# Output of a DFT surrogate (not first-principles results)

yttrium titanium niobium germanide YTi7NbGe2 [#107], neutral Nb vacancy defect (Vac_Nb), in the niobium-rich limit / ML-DFT (r2SCAN) / defect formation enthalpy ΔH_f: 2.13 eV
Bi2Se2S [#166], neutral S vacancy defect (Vac_S), in the sulfur-rich limit / ML-r2SCAN+rVV10 / defect formation enthalpy ΔH_f: 2.20 eV
ScZr3C2ON [#6], neutral O vacancy defect (Vac_O), in the oxygen-rich limit / ML-DFT-PBEsol / defect formation enthalpy ΔH_f: 5.81 eV
ordered Mg0.75Cd0.25Ga2O4 [#1], neutral O vacancy defect (Vac_O), in the oxygen-rich limit / ML-DFT (r2SCAN) / defect formation enthalpy ΔH_f: 4.65 eV
Ti2In2N [R-3m], neutral In vacancy, In-rich / ML-DFT (r2SCAN) / defect formation enthalpy ΔH_f: 1.44 eV
LaZr6InWN12 [#15], neutral N vacancy defect (Vac_N), in the nitrogen-rich limit / ML-DFT-PBEsol / defect formation enthalpy ΔH_f: 1.73 eV
nickel calcium germanide NiCaGe [#62], neutral Ca vacancy defect (Vac_Ca), in the calcium-rich limit / ML-DFT (r2SCAN) / defect formation enthalpy ΔH_f: 2.59 eV
iron aluminum boride Fe4Al3B2 [#123], neutral B vacancy defect (Vac_B), in the boron-rich limit / ML-DFT (r2SCAN) / defect formation enthalpy ΔH_f: 1.31 eV
francium strontium zinc hydride Fr2SrZnH6 [#62], neutral Fr vacancy defect (Vac_Fr), in the francium-rich limit / ML-DFT (r2SCAN) / defect formation enthalpy ΔH_f: 2.77 eV
potassium cerium plutonium sulfide K4Ce3PuS8 [#166], neutral S vacancy defect (Vac_S), in the sulfur-rich limit / ML-DFT (r2SCAN) / defect formation enthalpy ΔH_f: 4.91 eV
SiAsTe3 [#148], neutral Te vacancy defect (Vac_Te), in the tellurium-rich limit / ML-r2SCAN+rVV10 / defect formation enthalpy ΔH_f: 1.39 eV
thallium calcium zirconium nitride TlCaZr2N4 [#74], neutral Zr vacancy defect (Vac_Zr), in the zirconium-rich limit / ML-DFT (r2SCAN) / defect formation enthalpy ΔH_f: 7.54 eV
hafnium disulphide (HfS2) [#164], neutral S vacancy defect (Vac_S), in the sulfur-rich limit / ML-DFT (r2SCAN) / defect formation enthalpy ΔH_f: 4.08 eV
Ca14Fe3C8 [P31c], neutral Ca vacancy, Ca-rich / ML-DFT (r2SCAN) / defect formation enthalpy ΔH_f: 1.25 eV
SnO2 [P3121], neutral Sn vacancy, Sn-rich / ML-DFT (r2SCAN) / defect formation enthalpy ΔH_f: 9.36 eV
Li3Mg3Ni4Sn11Ir5 [#156], neutral Li vacancy defect (Vac_Li), in the lithium-rich limit / ML-DFT (r2SCAN) / defect formation enthalpy ΔH_f: 0.81 eV